Machine-learning estimates, not calculations

zinc-blende CdTe, extra, interstitial copper atom beside sodium at a cadmium site by surrogate HSE06 → E_B (neutral) 2 eV
β-SiC, C on the Si site next to a Cr atom occupying a C site by ML-predicted HSE06 (remark: shallow levels aren't counted) → location of ε(+1/0) above the valence band edge 1.53 eV
wurtzite ZnO (P63mc), In on the Zn sublattice and substitutional Re on the Zn site side by side by ML-HSE06 (remark: shallow levels aren't counted) → +4/+3 transition level relative to the CBM (downward) 1.83 eV
wurtzite GaN, interstitial N paired with the Li interstitial at nearest-neighbour distance by estimated HSE06 → stabilization energy of the pair in Li_i(+1) + N_i(-1) → Li_i–N_i(0) 1.4 eV